According to ML-r²SCAN, a-ZrO2 covered by Sr3V, with 7 O/nm² at the interface (remark: a learned potential made the glass) has an unrelaxed interfacial separation energy per unit area of 3.22 J m-2.
At the ML-r²SCAN+U+rVV10 level, BiGeTe3 (space group R-3) shows a bulk elastic modulus of 24.7 GPa.